# Values estimated by a neural network for real and hypothetical materials (not first-principles results)

Compound	Theory	Remark	Electron barrier [eV]
amorphous Y0.6Sc0.4O1.8 on InAs	ML-r²SCAN with hybrid band edges	a learned potential made the glass; this method failed a lab check	3.38
amorphous Ti$_{0.9}$Sc$_{0.1}$N$_{2.05}$/GaN insulator-semiconductor interface	ML-r²SCAN with hybrid band edges	a learned potential made the glass; this method failed a lab check	0.11